Surrogate-model predictions

## NiAl (110) (Pm3̄m)/LaCu₂ (101̄1) (P6/mmm) stack
surrogate r2SCAN+rVV10 results
work of separation per unit area: 2.54 J/m²

## MgPd (110) (Pm3̄m)/Mo₃B₂ (201) (P4/mbm) stack
surrogate r2SCAN+rVV10 results
work of separation per unit area: 3.33 J/m²

## Pt (111) (Fm3̄m)/Co₂Si (001) (Pnma) stack
surrogate r2SCAN+rVV10 results
work of separation per unit area: 4.36 J/m²

## AgAlSe₂ (103) (I4̄2d)/InP (110) (F4̄3m) stack
surrogate r2SCAN+rVV10 results
work of separation per unit area: 0.7 J/m²

## Mg₂Si (110) (Fm3̄m)/TbNiSb (110) (F4̄3m) stack
surrogate r2SCAN+rVV10 results
work of separation per unit area: 1.93 J/m²

## ErMg (111) (Pm3̄m)/Ti₂O (011̄1) (P3̄m1) stack
surrogate r2SCAN+rVV10 results
work of separation per unit area: 2.4 J/m²

## Nb (100) (Im3̄m)/TaTe₄ (100) (P4/mcc) stack
surrogate r2SCAN+rVV10 results
work of separation per unit area: 2.76 J/m²

## RuAl (110)/PbF₂ (110) (fluorite type) interface
surrogate r2SCAN+rVV10 results
remark: this method failed a lab check: a work of adhesion's change between two substrates
interface separation energy: 0.84 J/m²

## Cmcm Fe3Al2Si4(010) on R-3m As(0001)
surrogate r2SCAN+rVV10 results
work of separation per unit area: 1.83 J/m²

## W (110) (Im3̄m)/Sc₃InN (110) (Pm3̄m) stack
surrogate r2SCAN+rVV10 results
work of separation per unit area: 2.77 J/m²

## MgWO₄ (110) (P2/c)/Lu₂Ti₂O₇ (100) (Fd3̄m) stack
surrogate r2SCAN+rVV10 results
work of separation per unit area: 1.15 J/m²

## TiAl₃ (112) (I4/mmm)/Ac (100) (Fm3̄m) stack
surrogate r2SCAN+rVV10 results
work of separation per unit area: 1.95 J/m²

## TiB₂ (0001) (P6/mmm)/HoHg (111) (Pm3̄m) stack
surrogate r2SCAN+rVV10 results
work of separation per unit area: 3.94 J/m²

## Fm-3m NiSi2(111) on R-3m RbHoO2(0001)
surrogate r2SCAN+rVV10 results
remark: this method failed a lab check: work of separation
work of separation per unit area: 0.46 J/m²

## I4/mcm CoSn2(101) on P-3m1 BaMg2Sb2(0001)
surrogate r2SCAN+rVV10 results
remark: this method failed a lab check: work of separation
work of separation per unit area: 0.81 J/m²

## Cu (111)/TaN (101̄0) (tungsten carbide structure) interface
surrogate r2SCAN+rVV10 results
remark: this method has passed no lab check, and failed one on pairs that react
interface separation energy: 1.94 J/m²

## InS (100) (Pnnm)/Bi₂OS₂ (001) (P4/nmm) stack
surrogate r2SCAN+rVV10 results
work of separation per unit area: 0.33 J/m²

## MoP₂ (010) (Cmc2₁)/Na (110) (Im3̄m) stack
surrogate r2SCAN+rVV10 results
work of separation per unit area: 1.37 J/m²

## Ni (100) (Fm3̄m)/Mo₃Al₂C (100) (P4₁32) stack
surrogate r2SCAN+rVV10 results
work of separation per unit area: 4.7 J/m²

## Ti₂AlC (0001) (P6₃/mmc)/Mg₂Ge (110) (Fm3̄m) stack
surrogate r2SCAN+rVV10 results
remark: this method failed a lab check: work of separation
work of separation per unit area: 2.69 J/m²

## Cu₂SnTe₃ (101) (Imm2)/NaLuS₂ (0001) (R3̄m) stack
surrogate r2SCAN+rVV10 results
remark: this method failed a lab check: work of separation
work of separation per unit area: 0.5 J/m²

## GaAs (100) (F4̄3m)/Ba₂MgWO₆ (100) (Fm3̄m) stack
surrogate r2SCAN+rVV10 results
work of separation per unit area: 1.49 J/m²

## Co₂FeAl (111) (Fm3̄m)/Fe₃Al₂Si₄ (010) (Cmcm) stack
surrogate r2SCAN+rVV10 results
work of separation per unit area: 4.66 J/m²

## CaPdF₆ (011̄2) (R3̄)/OsP₂ (001) (Pnnm) stack
surrogate r2SCAN+rVV10 results
work of separation per unit area: 3.01 J/m²

## Ac (110) (Fm3̄m)/AgScSe₂ (101̄0) (P3̄m1) stack
surrogate r2SCAN+rVV10 results
remark: this method failed a lab check: work of separation
work of separation per unit area: 2.02 J/m²

## P4/mmm FePt(101) on Pm-3m VRh3(100)
surrogate r2SCAN+rVV10 results
work of separation per unit area: 4.79 J/m²

## NiSb (101̄1) (P6₃/mmc)/AlSb (100) (F4̄3m) stack
surrogate r2SCAN+rVV10 results
remark: this method failed a lab check: work of separation
work of separation per unit area: 2 J/m²

## Pm-3m Po(100) on P63mc CdSe(11-20)
surrogate r2SCAN+rVV10 results
remark: this method failed a lab check: work of separation
work of separation per unit area: 0.4 J/m²

## IrGe (001) (Pnma)/Co₂Si (100) (Pnma) stack
surrogate r2SCAN+rVV10 results
work of separation per unit area: 3.7 J/m²

## R-3m Y2C(0001) on P42/mnm CrO2(110)
surrogate r2SCAN+rVV10 results
work of separation per unit area: 4.68 J/m²

## Nb₅Si₃ (110) (I4/mcm)/VH₂ (111) (Fm3̄m) stack
surrogate r2SCAN+rVV10 results
work of separation per unit area: 3.34 J/m²

## CaMoO₄ (112) (I4₁/a)/CdS (112̄0) (P6₃mc) stack
surrogate r2SCAN+rVV10 results
work of separation per unit area: 0.66 J/m²